These calculated values have been blurred a little, so none is exact

gallium mononitride, O incorporated on the N sublattice adjacent to As incorporated on the N sublattice by approximate HSE06 -> binding energy (isolated defects minus complex) for neutral pair from neutral constituents 0.17 eV
rutile (titanium(IV) oxide), vacancy on the O sublattice adjacent to Nb incorporated on the Ti sublattice by approximate HSE06 (remark: sensitive to the host's soft mode; Nb_Ti–v_O(+3) may not be converged) -> (+3/0) transition level above the valence band 2.97 eV
tungstenite (tungsten(IV) sulfide) in P6₃/mmc, vacancy on the W sublattice adjacent to Ta incorporated on the W sublattice by approximate HSE06 (remark: Ta_W–v_W(-3) may not be converged) -> binding energy (isolated defects minus complex) for Ta_{W}⁻¹ + V_{W}⁻² → (Ta_{W}-V_{W})⁻³ -0.69 eV
polar orthorhombic hafnium dioxide in Pca2₁, vacancy on the O sublattice adjacent to Ti incorporated on the Hf sublattice by approximate HSE06 -> (-1/-2) double acceptor level above the valence band 4.82 eV
Sc2O3 in Ia-3, Y migration by the vacancy mechanism, bixbyite, on Sc's site, paired with a vacancy of Sc, charge -3 by approximate r2SCAN -> migration barrier along [1 1 1̄] 2.82 eV
cadmium(II) telluride, P incorporated on the Te sublattice adjacent to Ag incorporated on the Cd sublattice by approximate HSE06 -> (-1/-2) double acceptor level above the valence band 1.02 eV
2H-MoS2 in P63/mmc, F on S's site next to Re on Mo's site by approximate HSE06 (remark: the donor level of Re_Mo is probably too deep) -> binding energy (isolated defects minus complex) for Fermi level in the middle of the gap 0.37 eV
cubic boron monoarsenide in F4̄3m, vacancy on the B sublattice adjacent to Be incorporated on the B sublattice by approximate HSE06 -> binding energy (isolated defects minus complex) for Be_{B}⁻¹ + V_{B}⁰ → (Be_{B}-V_{B})⁻¹ 0.04 eV
zinc monoxide, S incorporated on the O sublattice adjacent to Na incorporated on the Zn sublattice by approximate HSE06 -> (+3/+1) transition level above the valence band 0.48 eV
corundum (aluminium oxide), Hf incorporated on the Al sublattice adjacent to Ga incorporated on the Al sublattice by approximate HSE06 (remark: some electrons of Ga_Al–Hf_Al(-3) may be the host's own) -> (-1/-3) transition level above the valence band 7.69 eV
germanium, Si at a substitutional site adjacent to N at a substitutional site by approximate HSE06 -> binding energy (isolated defects minus complex) for N_{Ge}⁺¹ + Si_{Ge}⁰ → (N_{Ge}-Si_{Ge})⁺¹ 0.01 eV
monoclinic zirconium oxide in P2₁/c, Sᵢ migration, monoclinic, q=-2 by approximate r2SCAN (remark: r2SCAN's barrier changed by +0.90 eV from the smaller supercell to the larger, so it may not be converged in the cell's size; The r2SCAN search in 240 sites also met a path whose top is at only about 1.1 eV) -> barrier to migration along the (1 0 0) plane 1.8 eV
4H-carborundum, P incorporated on the C sublattice adjacent to B incorporated on the C sublattice by approximate HSE06 -> binding energy (isolated defects minus complex) for B_{C}⁰ + P_{C}⁺¹ → (B_{C}-P_{C})⁺¹ 0.55 eV
cubic diamond (carbon), interstitial C adjacent to Al at a substitutional site by approximate HSE06 (remark: the host may rearrange around Al_C–C_i(-3)) -> (-2/-3) triple acceptor level above the valence band 4.55 eV
β-Ga2O3 in C2/m, Mg on Ga's site next to a vacancy of Ga by approximate HSE06 (remark: Mg_Ga–v_Ga(-4) may not be converged; Mg_Ga–v_Ga can rearrange into a lower defect; v_Ga can rearrange into a lower defect) -> binding energy (isolated defects minus complex) for Mg_{Ga}⁻¹ + V_{Ga}⁻³ → (Mg_{Ga}-V_{Ga})⁻⁴ -0.62 eV
monoclinic hafnium zirconate in Pc, vacancy on the O sublattice adjacent to La incorporated on the Hf sublattice, an ordered alloy by approximate HSE06 -> (+1/0) donor level above the valence band 3.72 eV
2H-tungsten(IV) selenide, Cl incorporated on the Se sublattice adjacent to Cl incorporated on the Se sublattice by approximate HSE06 (remark: Cl_Se–Cl_Se(+2) has its parts in two layers) -> (+2/0) transition level above the valence band 0.98 eV
elemental silicon, Cl interstitial defect adjacent to Sb at a substitutional site by approximate HSE06 -> binding energy (isolated defects minus complex) for neutral pair from neutral constituents 0.95 eV
cubic dicopper oxide in Pn3̄m, Nᵢ migration, cuprite, q=+1, unpaired electrons: 2 by approximate r2SCAN -> migration barrier for 3D diffusion 0.55 eV
zinc telluride, Mnᵢ migration, q=+1, unpaired electrons: 4 by approximate r2SCAN -> migration barrier for 3D diffusion 0.59 eV
α-quartz silicon(IV) oxide, N incorporated on the O sublattice adjacent to Ge incorporated on the Si sublattice by approximate HSE06 -> (0/-1) acceptor level above the valence band 3.38 eV
rutile tin(IV) oxide, In incorporated on the Sn sublattice adjacent to Al incorporated on the Sn sublattice by approximate HSE06 -> binding energy (isolated defects minus complex) for Al_{Sn}⁰ + In_{Sn}⁰ → (Al_{Sn}-In_{Sn})⁰ 0.24 eV
aluminium nitride, vacancy on the Al sublattice adjacent to Be incorporated on the Al sublattice by approximate HSE06 (remark: Be_Al–v_Al(-4) may not be converged; Be_Al–v_Al can rearrange into a lower defect) -> (-3/-4) transition level above the valence band 3.51 eV
zinc-blende GaAs in F-43m, Cu on Ga's site next to Si on As's site by approximate HSE06 (remark: Cu_Ga–Si_As can rearrange into a lower defect) -> (-1/-2) double acceptor level below the conduction band 0.75 eV
cubic yttrium(III) oxide in Ia3̄, vacancy on the O sublattice adjacent to a vacancy on the O sublattice by approximate HSE06 -> binding energy (isolated defects minus complex) for V_{O}⁺² + V_{O}⁺² → (V_{O}-V_{O})⁺⁴ -1.02 eV
rhombohedral lanthanum aluminum oxide, vacancy on the La sublattice adjacent to Sr incorporated on the La sublattice by approximate HSE06 -> binding energy (isolated defects minus complex) for Sr_{La}⁻¹ + V_{La}⁻² → (Sr_{La}-V_{La})⁻³ 0.21 eV
gallium monophosphide, diffusion of the Zn_{Ga}-V_{Ga} complex, q=-4 by approximate r2SCAN (remark: The guest and the vacancy have formal charges of one sign, so they may repel, and be kept together only by the definition) -> migration barrier for 3D diffusion 2.58 eV
hexagonal lanthanum(III) oxide, Y incorporated on the La sublattice adjacent to Al incorporated on the La sublattice by approximate HSE06 (remark: the host may rearrange around Al_La–Y_La(+1)) -> (+1/0) donor level below the conduction band 4.64 eV
bixbyite indium sesquioxide in Ia3̄, Mg incorporated on the In sublattice adjacent to C incorporated on the O sublattice by approximate HSE06 (remark: C_O–Mg_In(+5) may not be converged; C_O–Mg_In(+3) has rearranged away from the named sites) -> (+5/+3) transition level above the valence band 1.81 eV
β-Si3N4 in P63/m, Ge on Si's site next to Mg on Si's site by approximate HSE06 -> binding energy (isolated defects minus complex) for Ge_{Si}⁰ + Mg_{Si}⁻¹ → (Ge_{Si}-Mg_{Si})⁻¹ 0.54 eV
monoclinic indium gallium zinc oxide in P2/m, Sn incorporated on the Ga sublattice adjacent to Al incorporated on the Zn sublattice, an ordered alloy by approximate HSE06 -> binding energy (isolated defects minus complex) for neutral pair from neutral constituents -0.4 eV
cubic boron nitride in F4̄3m, Ruᵢ migration, zinc-blende, q=+2 by approximate r2SCAN -> migration barrier for 3D diffusion 3.71 eV